Estimated by a model fitted to DFT

cubic BaTe(100)/cubic Ca3BiN(100) was studied in estimated r2SCAN+rVV10, where its work of separation equals 0.81 J m⁻².